# Properties predicted by machine learning for real and hypothetical materials (not first-principles results)

- K₃Au₃Sb₂ (potassium gold antimonide) (space group R3̄m): ML-DFT-r2SCAN static permittivity 16.0
- BaZrN₂ (barium zirconium nitride) (space group P4/nmm): ML-DFT-r2SCAN static permittivity 30.8
- Ruddlesden–Popper SrLa₂Fe₂O₇ (space group I4/mmm): ML-r2SCAN+U and HSE06 static permittivity 40.4
- Sm₂Hf₂Mg₂SnO₁₂ (space group P3̄1m): ML-r2SCAN, with HSE06's ε∞ static permittivity 17.1
- LiBGe₂Se₆ (space group Cc): ML-HSEsol static permittivity 8.4
- CrZn₂O₆ (chromium zinc oxide) (space group P2₁/c): ML-r2SCAN+U and HSE06 static permittivity 11.1
- AuGe₂O₃(BO₃) (space group C2/c): ML-DFT-r2SCAN static permittivity 5.24
- V₂O₅ (vanadium oxide) (space group Pmmn): ML-DFT-r2SCAN static permittivity 18.1
- GaBO₃ (space group C2/m): ML-DFT-r2SCAN static permittivity 9.0
- Sr₄Ca₆I₄Br₆O₅ (space group Pnma): ML-DFT-r2SCAN static permittivity 9.8
- Ca3Y2Sb4 (space group P212121): ML-DFT-r2SCAN static permittivity 23.6
- Nd₄Gd₂Ti₆O₂₁ (neodymium gadolinium titanium oxide) (space group R3m): ML-r2SCAN, with HSE06's ε∞ static permittivity 77
- TiSiRu₂S₄O₅ (space group P2₁/c): ML-DFT-r2SCAN static permittivity 16.1
- AgBi₂O₄ (silver bismuth oxide) (space group P4/ncc): ML-r2SCAN+U and HSE06 static permittivity 16.0
- InIrTe3 (space group C2/m): ML-DFT-r2SCAN static permittivity 18.4
- In₂GeS (space group I4̄2d): ML-r2SCAN and r2SCAN+rVV10 static permittivity 16.4
- NaAg(NO₂)₂ (space group Fdd2): ML-DFT-r2SCAN static permittivity 6.13
- Li2B3O4N (space group Pm): ML-DFT-r2SCAN static permittivity 7.4
- ordered In₀.₁₂₅Al₀.₈₇₅As (space group F4̄3m): ML-r2SCAN and r2SCAN+rVV10 static permittivity 10.7
- SnFe₂Se₃ (tin iron selenide) (space group Pm): ML-r2SCAN+rVV10 and PBEsol+U static permittivity 23.3
- La3AgSiTe7 (space group P21/c): ML-r2SCAN and r2SCAN+rVV10 static permittivity 17.4
- Li₅SbO₅ (space group C2/m): ML-DFT-r2SCAN static permittivity 12.4
- Sr₄MgRe₂O₁₂ (strontium magnesium rhenium oxide) (space group R3̄m): ML-DFT-r2SCAN static permittivity 26.9
- Na₂CdSnO₄ (sodium cadmium tin oxide) (space group R3): ML-DFT-HSE06 static permittivity 6.7
- Sn3TeSe2 (space group P21/c): ML-r2SCAN and r2SCAN+rVV10 static permittivity 48.3
- CsKLa4Ta2W4O24 (space group C2): ML-PBE0 static permittivity 17.7
- La₃Sc₃C₄O₁₇ (space group P2): ML-DFT-r2SCAN static permittivity 15.0
- Sn10Pb5Se6S9 (space group Pm): ML-r2SCAN+rVV10 and HSE06 static permittivity 57.8
- Na₄Cs₅(BO₃)₃ (space group C2/c): ML-DFT-r2SCAN static permittivity 9.0
- EuLaCuSeS2 (space group Cmcm): ML-r2SCAN and r2SCAN+rVV10 static permittivity 14.6
- Na₃Te₄As₇ (space group Pmma): ML-DFT-r2SCAN static permittivity 15.8
- Sr₄SbAsO (space group I4mm): ML-r2SCAN and r2SCAN+rVV10 static permittivity 18.8